At the ML-r2SCAN meta-GGA level, H solute in Al at 900 K shows a GB segregation free energy of -0.18 eV.

According to ML-r2SCAN meta-GGA, Ba in Al at 550 K has a GB segregation free energy of -2.25 eV.

At the ML-r2SCAN meta-GGA level, H solute in Ti at 700 K shows a GB segregation free energy of 0.01 eV.

At the ML-r2SCAN meta-GGA level, I solute in Ni at 800 K shows a GB segregation free energy of -1.31 eV.

According to ML-r2SCAN meta-GGA, N solute in Cu at 400 K has a GB segregation free energy of -0.68 eV.

At the ML-r2SCAN meta-GGA level, Rh solute in Ni at 500 K shows a GB segregation free energy of -0.26 eV.

At the ML-r2SCAN meta-GGA level, Ge solute in Cu at 450 K shows a GB segregation free energy of -0.40 eV.

According to ML-r2SCAN meta-GGA, Sn solute in Ag at 450 K has a GB segregation free energy of -0.16 eV.

According to ML-r2SCAN meta-GGA, Mg in Cu at 650 K has a GB segregation free energy of -0.46 eV.

At the ML-r2SCAN meta-GGA level, Tc solute in Ti at 700 K shows a GB segregation free energy of -0.44 eV.

According to ML-r2SCAN meta-GGA, Li solute in W at 850 K has a GB segregation free energy of -0.81 eV.

At the ML-r2SCAN meta-GGA level, Re solute in Mo at 600 K shows a GB segregation free energy of -0.31 eV.

According to ML-r2SCAN meta-GGA, Ca-doped hcp-Co at 400 K has a GB segregation free energy of -1.40 eV.

At the ML-r2SCAN meta-GGA level, Cd solute in Ta at 600 K shows a GB segregation free energy of -0.42 eV.

According to ML-r2SCAN meta-GGA, Au in Ta at 600 K has a GB segregation free energy of -0.55 eV.

At the ML-r2SCAN meta-GGA level, Sn solute in Ta at 800 K shows a GB segregation free energy of -0.43 eV.